Formula; Symmetry; Case; Method; Remark; Result
hexagonal La(0001)/Ca3W2O9(11-23) [R-3c] interface; -; -; ML-r2SCAN+rVV10 with HSE06 band edges; this method failed a lab check; n-type SBH 0.41 eV
Ba5Sm8Mn4O21; I4/m; (100) surface; ML-r2SCAN; -; specific surface energy 1.11 J/m^2
Ca2NCl; R-3m; at 300 K; ML-r2SCAN; -; lattice thermal conductivity κ_pure of isotopically pure material 6.9 W/mK
amorphous SiO2/HfO2 gate stack with 75% Cs–25% B oxide dipole layer; -; -; ML-r2SCAN; "a learned potential made the glass; this method failed a lab check; the HfO2 is largely crystalline"; threshold-voltage change (ΔVTH) -1.953 V
1L MoSe2 contacted by Pd(110); -; -; ML-r2SCAN+rVV10; -; unrelaxed separation energy per unit area 1.47 J/m^2
ordered K2Hg1.5Zn1.5SiSe6; C2/c; -; ML-HSE06; -; predicted energy band gap 2.22 eV
La2MgPoO6; R-3; -; ML-PBE0; -; predicted energy band gap 4.85 eV
amorphous 50.4Al2O3–36.1TiO2–13.5ZrO2 (mol%); -; -; ML-r2SCAN+rVV10; a learned potential made the glass; density (d) 3.64 g/cm³